These calculated values have been blurred a little, so none is exact

Calculations on F occupying one O site paired with N at a site normally held by O at nearest-neighbour distance in HfO2 [Pca21] with approximate HSE06 (remark: F_O–N_O(+5) may not be converged) yield a pair binding energy (F_O(+1) + N_O(+4) → F_O–N_O(+5)) of -0.29 eV.